Rough figures, taken from calculations and perturbed at random

approximate HSE predicts that arsenic incorporated on the silicon sublattice next to nitrogen incorporated on the carbon sublattice in 4H-SiC (space group P6_3mc) has a binding energy (energy released on pairing) for (As_Si–N_C)^{×} from As_Si^{•} + N_C^{•} + 2 e⁻ of 1.82 eV.
approximate HSE gives strontium incorporated on the hafnium sublattice next to an oxygen-site vacancy in o-HfO2 (space group Pca2_1) (remark: the host may rearrange around Sr_Hf–v_O(+2); the host may rearrange around Sr_Hf(+2)) a binding energy (energy released on pairing) for Fermi level at the host's own trapped hole's level of 0.74 eV.
approximate HSE gives arsenic incorporated on the nitrogen sublattice next to silicon incorporated on the gallium sublattice in GaN a binding energy (energy released on pairing) for neutral defects of -0.08 eV.
approximate HSE gives N on O's site next to Y on Zr's site in monoclinic ZrO2 (space group P21/c) a binding energy (energy released on pairing) for (N_O–Y_Zr)^{•} from N_O^{••} + Y_Zr′ of 0.63 eV.
approximate HSE predicts that a substitutional sulfur atom next to a silicon interstitial in Si (remark: S_Si–Si_i(0) has rearranged away from the named sites) has a binding energy (energy released on pairing) for (S_Si–Si_i)^{×} from S_Si^{×} + Si_i^{×} of 4.57 eV.